Li5NAt2 (Immm), interstitial N
functional: ML-DFT-HSE06
remark: further charges may be stable
transition level above valence band (0/-1): 2.08 eV

Ag6SbAsS6 (R3, no. 146), Ag_As
functional: ML-DD-RSH-CAM
remark: further charges may be stable
transition level above valence band (0/-1): 0.62 eV

Sr2Sn (Pnma, no. 62), Sb_Sn
functional: ML-DFT-HSE06
remark: further charges may be stable
transition level above valence band (0/-1): 0.79 eV

stannite-type CuZn2GaS4, Li_Zn
functional: ML-r²SCAN with HSE06 band edges
remark: further charges may be stable
transition level above valence band (0/-1): 0.25 eV